| Formula | Symmetry | System | Theory | E_surf [J/m²] |
|---|---|---|---|---|
| Sr4S3 | I-43m, #217 | (100) surface | ML-r2SCAN | 0.47 |
| ReO(VO4) | Cc, #9 | (11-1) surface | ML-r2SCAN+U | 0.61 |
| CaYInBr6 | P-31c, #163 | (10-12) surface | ML-r2SCAN+rVV10 | 0.21 |
| aluminum antimonide (AlSb) | P31m, #157 | (11-20) surface | ML-r2SCAN+rVV10 | 0.68 |
| YPd7Si2 | I4/mmm, #139 | (211) surface | ML-r2SCAN | 1.56 |
| LuIrSc2 | P4/mmm, #123 | (221) surface | ML-r2SCAN | 1.27 |
| ZrSnGe | Immm | (105) surface | ML-r2SCAN | 1.04 |
| Y2MgInN | P4/mmm, #123 | (001) surface | ML-PBEsol | 1.36 |